A fitted model's guesses for real and hypothetical materials (not calculations).

1. MgAuGa in Pnma, (102) surface: ML-r²SCAN work function 3.95 eV
2. amorphous Si26Ge24Se36Te14: ML-r2SCAN with HSE06's shift (remark: a learned potential made the glass; this method failed a lab check) predicted Tauc gap 1.15 eV